# Learned estimates of DFT results

ML-DFT (PBEsol) run on Th2Si (space group Cmcm, #63) finished: G-modulus = 37 GPa
ML-r2SCAN+rVV10 run on Sr3TeSe2 (space group P-3m1, #164) finished: G-modulus = 28 GPa
ML-r2SCAN+rVV10 run on Ge4SnS6 (space group Cc) finished: G-modulus = 12 GPa
ML-r2SCAN meta-GGA run on Sr2BV3O11 (space group P-1) finished: G-modulus = 33 GPa